C2SrPdO6(1 0 0) slab [I4/m, no. 87] by ML-DFT (r2SCAN) → surface energy σ 0.4 J m-2
K2As2P4S3O9 [P2/c], (100) surface by ML-r2SCAN+rVV10 → surface energy σ 0.2 J m-2
CsPrMnTe3(1 3 0) slab [Cmcm, no. 63] by ML-r2SCAN+rVV10 → surface energy σ 0.4 J m-2
BiInP2S6(01-12) slab [R3, no. 146] by ML-r2SCAN+rVV10 → surface energy σ 0.3 J m-2
Sr7CaTi8Te8O40(0 0 1) slab [P21, no. 4] by ML-DFT (r2SCAN) → surface energy σ 0.6 J m-2
TiPr2Zn16 [R3m], (11-20) surface by ML-DFT (r2SCAN) → surface energy σ 1.3 J m-2
MgAl2Te4(1 0 1) slab [Pmm2, no. 25] by ML-r2SCAN+rVV10 → surface energy σ 0.5 J m-2
Sc9In2MoN12(0 0 1) slab [P4mm, no. 99] by ML-DFT (PBEsol) → surface energy σ 0.9 J m-2
Mn4CoC3(1 0 2) slab [I4/mcm, no. 140] by ML-DFT (PBEsol) → surface energy σ 2.5 J m-2
As4Ga3Al(0 0 1) slab [P4/mmm, no. 123] by ML-DFT (r2SCAN) → surface energy σ 0.6 J m-2
PdAl15B8P8 [C2], (221) surface by ML-DFT (r2SCAN) → surface energy σ 1.3 J m-2
Y2Ir3Al(11-20) slab [R-3m, no. 166] by ML-DFT (r2SCAN) → surface energy σ 1.9 J m-2